A fitted model's guesses (not calculations)

We ran ML-DFT (r2SCAN) on a neutral H vacancy defect (VH) in Ca(OH)Cl [No. 186] (H-rich) and found that its formation energy is 3.33 eV. When a neutral Sr vacancy defect (VSr) in Sr3ScNb2O9 [No. 164] (Sr-rich) is calculated with ML-DFT (r2SCAN), the formation energy is 2.55 eV. We ran ML-DFT (r2SCAN) on a neutral Ga vacancy defect (VGa) in Y3Zr2GaO10 [No. 62] (Ga-rich) and found that its formation energy is 8.15 eV. We ran ML-DFT (r2SCAN) on a neutral Fe vacancy defect (VFe) in FeO [No. 119] (Fe-rich) and found that its formation energy is 0.78 eV. When a neutral Se vacancy defect (VSe) in Sr3Cd2P2Se2 [No. 58] (Se-rich) is calculated with ML-r2SCAN+rVV10, the formation energy is 4.62 eV. We ran ML-DFT (r2SCAN) on a neutral Mg vacancy defect (VMg) in ordered Mg0.5Zn0.5O [No. 115] (Mg-rich) and found that its formation energy is 8.91 eV. When a neutral B vacancy defect (VB) in W2Fe5GaB2 [No. 127] (B-rich) is calculated with ML-DFT (r2SCAN), the formation energy is 1.87 eV. We ran ML-DFT (r2SCAN) on a neutral Ag vacancy defect (Va_Ag) in V2AgAl [No. 139] (Ag-rich) and found that its formation energy is 1.17 eV. When a neutral Sb vacancy in Sc10Sn3Sb3 [P-62m] (Sb-rich) is calculated with ML-r2SCAN+rVV10, the formation energy is 4.25 eV. When a neutral Sc vacancy defect (VSc) in ScRu6Ge6 [No. 38] (Sc-rich) is calculated with ML-DFT (r2SCAN), the formation energy is 3.52 eV. When a neutral N vacancy defect (VN) in Mn2AlN3 [No. 8] (N-rich) is calculated with ML-DFT (r2SCAN), the formation energy is 1.31 eV. When a neutral Pd vacancy defect (VPd) in YPd2GeSi [No. 129] (Pd-rich) is calculated with ML-DFT (r2SCAN), the formation energy is 1.69 eV.